# Learned estimates of DFT results for real and hypothetical materials

ML-r²SCAN+rVV10 run on hexagonal C(0001)/rhombohedral KNdTe2(10-14) interface finished: interface dipole barrier = -0.14 eV
ML-r²SCAN+rVV10 run on Sc3Ir2 (P-3m1) finished: Young's modulus E = 118 GPa
ML-r²SCAN+rVV10 and r²SCAN run on CaMnSiS4 (I222) finished: e⁻ polaron eff. mass = 2.13 mₑ
ML-DFT (r2SCAN) run on HfRu2Ge2 (I4/mmm) finished: vibrational free energy at 100 K = 28.3 meV atom⁻¹